{"compound": "YbMnGa5", "space_group": "P4/mmm", "method": "ML-r2SCAN", "F_vib(100 K) [meV atom⁻¹]": 20}
{"compound": "Mo₂Pd₃Co", "space_group": "Pmm2", "method": "ML-r2SCAN", "volume-normalised absorption cross-section of a small spherical particle in water over 700–1350 nm [μm²/μm³]": 3.2}
{"compound": "RhPd₂S₂", "space_group": "R-3", "method": "ML-r2SCAN", "mean imaginary dielectric constant ε₂ due to interband transitions at wavelengths of 800 to 2500 nm": 37}
{"compound": "InP/Hg0.25Zn0.25Mg0.5Se on InP(001)", "method": "ML-HSE06+SOC", "predicted band gap of InP [eV]": 1.4}
{"compound": "YGa₁₂", "space_group": "I4/mmm", "method": "ML-r2SCAN", "reflectance at 650 nm [%]": 84}
{"compound": "Ba3Mo2As4", "space_group": "Cm", "method": "ML-r2SCAN", "bulk resistivity × electron mean free path [×10⁻¹⁶ Ω m²]": 82}
{"compound": "NdFe₂As₂", "space_group": "I4/mmm", "method": "ML-r2SCAN", "mean imaginary dielectric constant ε₂ due to interband transitions at wavelengths of 800 to 2500 nm": 28}
{"compound": "Ti₃ZrSb₂P₂", "space_group": "P3m1", "method": "ML-r2SCAN", "optical dielectric constant (imaginary part, 633 nm)": 17}
{"compound": "Cu₄Au₅In", "space_group": "P4/mmm", "method": "ML-r2SCAN", "unscreened plasma energy (minimum over polarisation directions) [eV]": 7.3}
{"compound": "Rb₃LaO₃", "space_group": "C2/m", "method": "ML-r2SCAN", "energy difference between the first and second conduction bands [eV]": 1.7}
{"compound": "ZnIn₂O₂S₂", "space_group": "C2", "system": "at a temperature of 300 K", "method": "ML-r²SCAN+rVV10", "cutoff frequency for 90% of the phonon heat transport [cm⁻¹]": 100}
{"compound": "Zn2Sn3O8", "space_group": "P63mc", "system": "at 300 K", "method": "ML-r2SCAN", "cutoff frequency for 50% of the phonon heat transport [cm⁻¹]": 56}
{"compound": "Os3BAs", "space_group": "Cmcm", "method": "ML-r2SCAN", "width of the energy range where the principal components of Re ε differ in sign [eV]": 0.00}
{"compound": "Mg₉Sc₁₂Nb₃B₁₆Ru₄₀", "space_group": "P-3m1", "method": "ML-r2SCAN", "bulk resistivity × electron mean free path [×10⁻¹⁶ Ω m²]": 14}
{"compound": "K₁₂Hg₁₂InSb₁₁Se₃₆", "space_group": "Cm", "method": "ML-HSEsol", "net magnetic moment μ [μB per atom]": 0.00}
{"compound": "HfZrGeSi", "space_group": "P-6m2", "method": "ML-r2SCAN", "reflectance at 633 nm [%]": 51}
{"compound": "Zn3InMo8", "space_group": "Immm", "method": "ML-r2SCAN", "imaginary part of the interband dielectric function at 1.25 eV": 39}
{"compound": "KTl3P16F52", "space_group": "I-4m2", "method": "ML-r2SCAN", "mh* (∥ c) [m0]": 13}
{"compound": "LaCu₆B₂", "space_group": "P6/mmm", "method": "ML-r2SCAN", "dip reflectance [%]": 46}
{"compound": "Ti2NiAl3", "space_group": "P63/mmc", "method": "ML-r2SCAN", "spin polarisation at the Fermi level [%]": 7}
{"compound": "Fm-3m CaF2(111) on R-3c AlF3(01-12)", "method": "ML-r²SCAN+rVV10", "interface dipole Δ [eV]": -2.7}
{"compound": "FeNa", "space_group": "P-6m2", "method": "ML-r2SCAN", "density [g cm⁻³]": 2.9}
{"compound": "Ra₂CaRuO₆", "space_group": "Fm-3m", "method": "ML-r2SCAN", "volume-normalised absorption cross-section of a small spherical particle in water over 400–700 nm [μm²/μm³]": 10}
{"compound": "Rh₂NbGa", "space_group": "I4/mmm", "method": "ML-r2SCAN", "imaginary part of the interband dielectric function at 0.75 eV": 34}